Learned estimates of DFT results:

NaLaSe2 [R-3m], P on Se's site
functional: an ML model of the study of a defect (r2SCAN+rVV10, against HSE06's band edges, with one trapped carrier's self-interaction removed)
remark: further charges may be stable
defect formation energy at mid-gap under the most favorable growth conditions: 1.06 eV

β-(Al$_{0.375}$Ga$_{0.625}$)$_{2}$O$_{3}$/β-(Al$_{0.75}$Ga$_{0.25}$)$_{2}$O$_{3}$ heterojunction, coherently strained to (010)-oriented β-Al$_{1.25}$In$_{0.5}$Ga$_{0.25}$O$_{3}$
functional: an ML model of a dielectric-dependent hybrid + SOC
remark: this method failed a lab check
valence band offset ΔE$_{v}$ (positive if lower in β-Al$_{1.5}$Ga$_{0.5}$O$_{3}$): 0.18 eV